Estimated by a model fitted to DFT

Formula; Symmetry; Case; Functional; Result
zinc-blende GaAs; F-43m; Mn on Ga's site next to Zr on Ga's site; estimated HSE06; pairing energy (positive means attraction) for (Mn_Ga–Zr_Ga)^0 from Mn_Ga^-1 + Zr_Ga^+1 0.38 eV
corundum Al2O3; R-3c; migration of the W interstitial, q = +6; surrogate r2SCAN; migration barrier 4.97 eV